Estimates from a network trained on simulations (not first-principles results)

Calculations on MoTiNiRh [P4mm] with ML-DFT (r2SCAN) yield a ΔEf of -0.4 eV/atom.
With ML-r2SCAN+rVV10, we obtain for HfCr4Ge2TeSe11 [P-1] a ΔEf of -0.7 eV/atom.